Calculated results with some random noise added

When the complex formed by substitutional gold and interstitial silicon in diamond cubic silicon (Fd-3m) is calculated with approximate HSE06 (remark: Au_Si–Si_i(+1) has rearranged away from the named sites), the transition level above valence band (+1/-1) is 0.8 eV.
When N on P's site next to a vacancy of In in zinc-blende InP (F-43m) is calculated with approximate HSE06 (remark: N_P–v_In(0) can rearrange into a lower defect; the host may rearrange around N_P–v_In(0); N_P–v_In can rearrange into a lower defect; v_In(0) can rearrange into a lower defect; the host may rearrange around v_In(0); v_In can rearrange into a lower defect), the binding energy (positive if they attract) (between neutral defects) is -0.39 eV.
When the complex formed by fluorine on the oxygen site and an oxygen vacancy defect in sapphire (aluminium oxide) is calculated with approximate HSE06 (remark: F_O–v_O(-2) has rearranged away from the named sites; at or just beyond a band edge in HSE06), the transition level below conduction band (-2/-3) is 0.21 eV.
When vacancy-mediated boron diffusion on the silicon sublattice in 3C-silicon carbide (neutral charge state, unpaired electrons: 1) is calculated with approximate r2SCAN, the migration barrier (in all three dimensions) is 6.66 eV.